Neural-network predictions for materials that may not exist:

ML-r2SCAN, quasi-harmonic to first order gives orthorhombic HfZr$_{8}$Sc$_{2}$Si$_{7}$ (Cmmm) a mean linear thermal expansion at 300 K by r2SCAN of 7.8 10⁻⁶/K.
ML-r2SCAN+rVV10 predicts that rhombohedral Sn$_{3}$Po$_{8}$As$_{4}$Pb$_{5}$Se$_{6}$ (R3m) has a mean linear thermal expansion at 300 K of 14.8 ppm/K.
ML-r2SCAN, quasi-harmonic to first order gives cubic Co$_{4}$Ga$_{9}$ (I-43m) a mean linear thermal expansion at 300 K by r2SCAN of 13.4 10⁻⁶/K.
ML-r2SCAN, quasi-harmonic to first order predicts that orthorhombic Ba$_{3}$Co$_{2}$O$_{7}$ (Ccce) has a mean linear thermal expansion at 300 K by r2SCAN of 14.2 10⁻⁶/K.
ML-r2SCAN, quasi-harmonic to first order gives trigonal Nb$_{6}$Ni$_{3}$AsP$_{4}$ (P-3) a mean linear thermal expansion at 300 K by r2SCAN of 8.1 10⁻⁶/K.
ML-r²SCAN gives orthorhombic Nb$_{9}$Co$_{3}$B$_{7}$ (Ima2) a mean linear thermal expansion at 300 K of 6.0 ppm/K.
ML-r²SCAN gives Ba7AgAu4 (P-3m1) a mean linear thermal expansion at 300 K of 17.9 ppm/K.
ML-r2SCAN, quasi-harmonic to first order gives cubic Ta$_{3}$Cr$_{3}$Al$_{2}$ (Ia-3d) a mean linear thermal expansion at 300 K by r2SCAN of 7.9 10⁻⁶/K.
ML-r2SCAN, quasi-harmonic to first order gives cubic FeCuNi$_{20}$B$_{6}$ (Fm-3m) a mean linear thermal expansion at 300 K by r2SCAN of 10.1 10⁻⁶/K.
ML-r²SCAN gives orthorhombic SmCoC$_{2}$ (Amm2) a mean linear thermal expansion at 300 K of 7.5 ppm/K.
ML-r2SCAN, quasi-harmonic to first order gives tetragonal Ni$_{2}$CuAl$_{3}$ (P4/mmm) a mean linear thermal expansion at 300 K by r2SCAN of 12.8 10⁻⁶/K.
ML-r2SCAN, quasi-harmonic to first order gives orthorhombic SrBi$_{2}$NiSe$_{5}$ (Cmcm) a mean linear thermal expansion at 300 K by r2SCAN of 16.2 10⁻⁶/K.
ML-r2SCAN, quasi-harmonic to first order predicts that monoclinic Lu$_{6}$C$_{3}$Cl$_{5}$ (C2/m) has a mean linear thermal expansion at 300 K by r2SCAN of 11.3 10⁻⁶/K.
ML-r2SCAN, quasi-harmonic to first order gives NbBiCSe (P-4m2) a mean linear thermal expansion at 300 K by r2SCAN of 9.5 10⁻⁶/K.
ML-r2SCAN+rVV10, quasi-harmonic to first order predicts that LiNiGe3 (Cmcm) has a mean linear thermal expansion at 300 K by r2SCAN of 18.6 10⁻⁶/K.
ML-r²SCAN gives Ag2FeSiS4 (Pmn21) a mean linear thermal expansion at 300 K of 7.9 ppm/K.
ML-r2SCAN, quasi-harmonic to first order gives hexagonal TaTiC$_{2}$ (P-6) a mean linear thermal expansion at 300 K by r2SCAN of 5.7 10⁻⁶/K.
ML-r2SCAN, quasi-harmonic to first order gives cubic Rb$_{7}$Ag$_{8}$F$_{24}$ (Pm-3m) a mean linear thermal expansion at 300 K by r2SCAN of 19.7 10⁻⁶/K.
ML-r2SCAN+U predicts that GdPtPb3O5 (C2/m) has a mean linear thermal expansion at 300 K of 8.5 ppm/K.
ML-r2SCAN, quasi-harmonic to first order predicts that rhombohedral diiron trisulfide (R-3c) has a mean linear thermal expansion at 300 K by r2SCAN of 12.1 10⁻⁶/K.
ML-r2SCAN, quasi-harmonic to first order gives orthorhombic MgPdAl (Cmcm) a mean linear thermal expansion at 300 K by r2SCAN of 13.9 10⁻⁶/K.
ML-r²SCAN predicts that monoclinic Ca$_{7}$MgCd$_{2}$O$_{10}$ (Cm) has a mean linear thermal expansion at 300 K of 12.1 ppm/K.
ML-r²SCAN gives Al2BSbAs2 (Cm) a mean linear thermal expansion at 300 K of 4.9 ppm/K.
ML-r2SCAN+rVV10 gives orthorhombic Cs$_{2}$SnP$_{2}$ (Ibam) a mean linear thermal expansion at 300 K of 22.3 ppm/K.